Machine-learning estimates, not calculations

ML-r2SCAN+rVV10 run on Sr(001) on an anti-CdI2-structured Ta₂C(011̄1) substrate (remark: this method has passed no lab check, and failed one on pairs that react) finished: interfacial work of separation = 1.64 J/m²
ML-r2SCAN+rVV10 run on Zr₂Se(010) (Pnnm) deposited on KDyS₂(0001) (R3̄m) (remark: this method failed a lab check: work of separation) finished: interfacial work of separation = 0.33 J/m²